* NaTaO3/BiLuO3 heterojunction (substrate: GdScO3(001)): an ML model of a dielectric-dependent hybrid + spin-orbit coupling (remark: this method failed a lab check) hole barrier from the first layer into the second -1.19 eV
* β-Al0.25In0.25Ga1.5O3/β-Al0.75Ga1.25O3 heterojunction (substrate: β-Al1.25Ga0.75O3(010)): an ML model of a dielectric-dependent hybrid + spin-orbit coupling (remark: this method failed a lab check) hole barrier from the first layer into the second 0.06 eV
* β-AlGaO3/β-Ga2O3 heterojunction (substrate: β-Al0.5In0.25Ga1.25O3(010)): an ML model of a dielectric-dependent hybrid + spin-orbit coupling (remark: this method failed a lab check) hole barrier from the first layer into the second -0.01 eV
* KNbO3/NaTa0.5Sb0.5O3 on SrTiO3(001): an ML model of a dielectric-dependent hybrid + spin-orbit coupling (remark: this method failed a lab check) hole barrier from the first layer into the second 0.62 eV
* β-Al0.5Ga1.5O3/β-Al1.25In0.25Ga0.5O3 heterojunction (substrate: β-AlGaO3(001)): an ML model of a dielectric-dependent hybrid + spin-orbit coupling (remark: this method failed a lab check) hole barrier from the first layer into the second 0.17 eV
* BiLuO3/BaZrO3 on SrZr0.75Sn0.25O3(001): an ML model of a dielectric-dependent hybrid + spin-orbit coupling (remark: this method failed a lab check) hole barrier from the first layer into the second 1.22 eV
* β-Al1.5In0.25Ga0.25O3/β-Al0.25In0.25Ga1.5O3 heterojunction (substrate: β-Al0.75In0.25GaO3(001)): an ML model of a dielectric-dependent hybrid + spin-orbit coupling (remark: this method failed a lab check) hole barrier from the first layer into the second -0.31 eV
* PbHf0.75Ge0.25O3/Sr0.5Pb0.5TiO3 heterojunction (substrate: KTaO3(001)): an ML model of a dielectric-dependent hybrid + spin-orbit coupling (remark: this method failed a lab check) hole barrier from the first layer into the second -0.22 eV
* β-Al1.5In0.25Ga0.25O3/β-AlIn0.25Ga0.75O3 heterojunction (substrate: β-Al0.25In0.25Ga1.5O3(001)): an ML model of a dielectric-dependent hybrid + spin-orbit coupling (remark: this method failed a lab check) hole barrier from the first layer into the second -0.15 eV
* NaTaO3/SrSnO3 heterojunction (substrate: SrSnO3(001)): an ML model of a dielectric-dependent hybrid + spin-orbit coupling (remark: this method failed a lab check) hole barrier from the first layer into the second 0.53 eV
* BaZr0.75Sn0.25O3/Ba0.5Pb0.5ZrO3 on Ba0.5Pb0.5HfO3(001): an ML model of a dielectric-dependent hybrid + spin-orbit coupling (remark: this method failed a lab check) hole barrier from the first layer into the second -0.89 eV
* PbTiO3/KNbO3 heterojunction (substrate: La0.5Y0.5ScO3(001)): an ML model of a dielectric-dependent hybrid + spin-orbit coupling (remark: this method failed a lab check) hole barrier from the first layer into the second 0.92 eV
* KNbO3/K0.5Ag0.5NbO3 on NaTaO3(001): an ML model of a dielectric-dependent hybrid + spin-orbit coupling (remark: this method failed a lab check) hole barrier from the first layer into the second -0.60 eV
* β-Ga2O3/β-Al1.25Ga0.75O3 heterojunction (substrate: β-AlIn0.25Ga0.75O3(010)): an ML model of a dielectric-dependent hybrid + spin-orbit coupling (remark: this method failed a lab check) hole barrier from the first layer into the second 0.07 eV
* SrTiO3/Ba0.5Sr0.5TiO3 on SrTiO3(001): an ML model of a dielectric-dependent hybrid + spin-orbit coupling (remark: this method failed a lab check) hole barrier from the first layer into the second -0.03 eV
* Sr0.5Pb0.5Sn0.75Ti0.25O3/K0.5Ag0.5TaO3 heterojunction (substrate: GdScO3(001)): an ML model of a dielectric-dependent hybrid + spin-orbit coupling (remark: this method failed a lab check) hole barrier from the first layer into the second 0.53 eV
* KNbO3/Sr0.5Pb0.5HfO3 heterojunction (substrate: LaAlO3(001)): an ML model of a dielectric-dependent hybrid + spin-orbit coupling (remark: this method failed a lab check) hole barrier from the first layer into the second -1.16 eV
* β-Al1.25In0.25Ga0.5O3/β-Al0.75In0.25GaO3 heterojunction (substrate: β-In0.5Ga1.5O3(010)): an ML model of a dielectric-dependent hybrid + spin-orbit coupling (remark: this method failed a lab check) hole barrier from the first layer into the second -0.15 eV
* β-In0.5Ga1.5O3/β-Al0.5In0.5GaO3 heterojunction (substrate: β-Al0.5Ga1.5O3(−201)): an ML model of a dielectric-dependent hybrid + spin-orbit coupling (remark: this method failed a lab check) hole barrier from the first layer into the second -0.09 eV
* Ca0.5Pb0.5Zr0.75Ti0.25O3/NaSbO3 on NdScO3(001): an ML model of a dielectric-dependent hybrid + spin-orbit coupling (remark: this method failed a lab check) hole barrier from the first layer into the second 1.69 eV
* La0.5Bi0.5ScO3/CaSnO3 heterojunction (substrate: LaAl0.5Lu0.5O3(001)): an ML model of a dielectric-dependent hybrid + spin-orbit coupling (remark: this method failed a lab check) hole barrier from the first layer into the second 1.64 eV
* β-Ga2O3/β-Al1.25In0.5Ga0.25O3 heterojunction (substrate: β-In0.25Ga1.75O3(010)): an ML model of a dielectric-dependent hybrid + spin-orbit coupling (remark: this method failed a lab check) hole barrier from the first layer into the second 0.18 eV
* β-Al0.75In0.25GaO3/β-Al0.75Ga1.25O3 heterojunction (substrate: β-Al1.25Ga0.75O3(001)): an ML model of a dielectric-dependent hybrid + spin-orbit coupling (remark: this method failed a lab check) hole barrier from the first layer into the second 0.09 eV
* PbTi0.25Ge0.75O3/LaSc0.5In0.5O3 heterojunction (substrate: La0.5Bi0.5AlO3(001)): an ML model of a dielectric-dependent hybrid + spin-orbit coupling (remark: this method failed a lab check) hole barrier from the first layer into the second 0.85 eV